Zr5InN3 (P6_3/mcm), (11-22) face by ML-r²SCAN → E_surf 1.73 J/m^2
YMg3Sb3 (R-3), (11-23) face by ML-r²SCAN+rVV10 → VBM depth below vacuum 4.42 eV